Rough figures, taken from calculations and perturbed at random.

The hole barrier from the first layer into the second for the junction between ZnS₀.₁₈₇₅Te₀.₈₁₂₅ and ZnSe₀.₃₁₂₅Te₀.₆₈₇₅ grown on ZnS₀.₁₈₇₅Te₀.₈₁₂₅(001), according to approximate HSE06 + SOC, is about -0.04 eV.
Entry for Zn0.3125Cd0.6875Te/CdSe0.375Te0.625 on CdTe(001): approximate HSE06 + SOC hole barrier from the first layer into the second = about 0.32 eV.
When the H-H pair (Hᵢ–Hᵢ) in β-trisilicon tetranitride is treated with approximate hybrid DFT (HSE06), the binding energy (positive if they attract) (Fermi level at the conduction band's bottom) is about 0.10 eV.
The value we adopt for the approximate hybrid DFT (HSE06) transition level above valence band (+2/+1) of Y on La's site next to a vacancy of O in hexagonal La2O3 (P-3m1) is 4.11 eV.
Modelling crystalline TaC on amorphous HfSiO4 with 4.5 O/nm² between them (remark: a learned potential made the glass) with approximate DFT (r2SCAN), one finds that the unrelaxed work of separation is about 2.4 J/m².
For the Cl-F pair (Cl_O–Fᵢ) in m-zirconium oxide, the approximate hybrid DFT (HSE06) metastable transition level below conduction band (+2/+1) is 3.1 eV.
